## film of LaYO3(100) on ZnSe(110), lattice match 2
ML-r2SCAN+rVV10 with HSE06 band edges results
barrier height for holes going from LaYO3 to ZnSe: -1.70 eV

## F-43m ZnSe(110) on C2/c ZrMo2O8(001)
ML-r2SCAN+rVV10 with HSE06 band edges results
barrier height for holes going from ZnSe to ZrMo2O8: 3.07 eV

## film of ZnGeO3(0001) on PtF4(110)
ML-r2SCAN+rVV10 with HSE06 band edges results
barrier height for holes going from ZnGeO3 to PtF4: 0.74 eV

## film of CaP(10-10) on CsF(110)
ML-r2SCAN+rVV10 with HSE06 band edges results
barrier height for holes going from CaP to CsF: 5.88 eV

## film of CuSbS2(001) on InGaAs2(100) [zincblende (110)]
ML-r2SCAN+rVV10 with HSE06 band edges results
barrier height for holes going from CuSbS2 to InGaAs2: -0.57 eV

## film of Gd3Ga5O12(110) on MoO3(100), lattice match 2
ML-r2SCAN+rVV10 with HSE06 band edges results
remark: 4f levels left out
barrier height for holes going from Gd3Ga5O12 to MoO3: 1.80 eV

## film of Ba2CaWO6(112) on BaSnO3(110)
ML-r2SCAN+rVV10 with HSE06 band edges results
barrier height for holes going from Ba2CaWO6 to BaSnO3: -0.03 eV

## film of ScN(100) on K2PtCl4(001)
ML-r2SCAN+rVV10 with HSE06 band edges results
barrier height for holes going from ScN to K2PtCl4: 1.74 eV

## film of CaI2(0001) on GaAs(111)B
ML-r2SCAN+rVV10 with HSE06 band edges results
barrier height for holes going from CaI2 to GaAs: -2.72 eV

## film of Ca3PN(100) on tetragonal BaTiO3(110), lattice match 2
ML-r2SCAN+rVV10 with HSE06 band edges results
barrier height for holes going from Ca3PN to BaTiO3: 3.19 eV

## film of YScO3(001) on ScF3(110)
ML-r2SCAN+rVV10 with HSE06 band edges results
barrier height for holes going from YScO3 to ScF3: 3.48 eV

## film of BaS(100) on ZrCoBi(110)
ML-r2SCAN+rVV10 with HSE06 band edges results
barrier height for holes going from BaS to ZrCoBi: -2.27 eV

## F-43m AlSb(100) on P63/mmc K3P(0001)
ML-r2SCAN+rVV10 with HSE06 band edges results
barrier height for holes going from AlSb to K3P: 0.05 eV

## film of SiGe(110) on WSe2(0001)
ML-r2SCAN+rVV10 with HSE06 band edges results
barrier height for holes going from SiGe to WSe2: 0.22 eV

## film of Mg2GeO4(110) on InAs(100)
ML-r2SCAN+rVV10 with HSE06 band edges results
barrier height for holes going from Mg2GeO4 to InAs: -3.18 eV

## P42/mnm MgF2(100) on F-43m GaSb(100)
ML-r2SCAN+rVV10 with HSE06 band edges results
barrier height for holes going from MgF2 to GaSb: -7.15 eV

## film of Ca4Al6O13(100) on ZnSiO3(010)
ML-r2SCAN+rVV10 with HSE06 band edges results
barrier height for holes going from Ca4Al6O13 to ZnSiO3: 0.70 eV

## film of BaSiO3(001) on HfGeTe4(010)
ML-r2SCAN+rVV10 with HSE06 band edges results
barrier height for holes going from BaSiO3 to HfGeTe4: -2.27 eV

## film of Zn3Mo2O9(10-2) on cubic GeTe(110), lattice match 2
ML-r2SCAN+rVV10 with HSE06 band edges results
barrier height for holes going from Zn3Mo2O9 to GeTe: -3.25 eV

## film of Ba2ZnN2(001) on Ca2Al2O5(100)
ML-r2SCAN+rVV10 with HSE06 band edges results
barrier height for holes going from Ba2ZnN2 to Ca2Al2O5: 2.15 eV

## film of RbCl(110) on BAs(110)
ML-r2SCAN+rVV10 with HSE06 band edges results
barrier height for holes going from RbCl to BAs: -2.43 eV

## film of hexagonal MoTe2(0001) on SrTiO3(100)
ML-r2SCAN+rVV10 with HSE06 band edges results
barrier height for holes going from MoTe2 to SrTiO3: 1.69 eV

## film of GdGaO3(110) on MgO(100)
ML-r2SCAN+rVV10 with HSE06 band edges results
remark: 4f levels left out
barrier height for holes going from GdGaO3 to MgO: -1.00 eV

## film of SrTiO3(110) on PbO(100), lattice match 2
ML-r2SCAN+rVV10 with HSE06 band edges results
barrier height for holes going from SrTiO3 to PbO: -1.53 eV